Ni1 Pd4 Zr1 [F-43m] by ML-DFT (r2SCAN) -> universal anisotropy index 0.227
In2MnFePt2Al2 [P-4m2] by ML-DFT (r2SCAN) -> universal anisotropy index 2.47
Mn1 Mo1 O6 Te1 [P2_12_12] by ML-DFT (r2SCAN) -> universal anisotropy index 0.95
MgCa4S8 [F-43m] by ML-DFT (r2SCAN) -> universal anisotropy index 0.71
ZrRh4AuGe2 [P4/mmm] by ML-DFT (r2SCAN) -> universal anisotropy index 1.05
C3H7O8Se [P1] by ML-r2SCAN+rVV10 -> universal anisotropy index 2.25
Ag1 O4 Sc1 Sn1 [Imma] by ML-DFT (r2SCAN) -> universal anisotropy index 1.04
Ga1 Rh2 Zn1 [P4/mmm] by ML-DFT (r2SCAN) -> universal anisotropy index 0.098
ZrYbOs [Imma] by ML-DFT (r2SCAN) -> universal anisotropy index 0.43
Ga9 Os2 Ru3 Sm6 Y6 [C2/c] by ML-DFT (r2SCAN) -> universal anisotropy index 0.38
Ga16 Hf6 Ru7 [Fm-3m] by ML-DFT (r2SCAN) -> universal anisotropy index 1.95
As2 Sc1 Y1 [R-3m] by ML-r2SCAN+rVV10 -> universal anisotropy index 0.49
La2 Pt1 Zn4 [P-4m2] by ML-r2SCAN+rVV10 -> universal anisotropy index 1.06
O3 Rb1 Sb1 [Pnna] by ML-DFT (r2SCAN) -> universal anisotropy index 1.93
Al1 Bi5 Sc2 Zn2 [P4/mbm] by ML-DFT (r2SCAN) -> universal anisotropy index 1.00
Ga4 Ni1 Sc6 Sn2 Sr1 [I4mm] by ML-DFT (r2SCAN) -> universal anisotropy index 0.52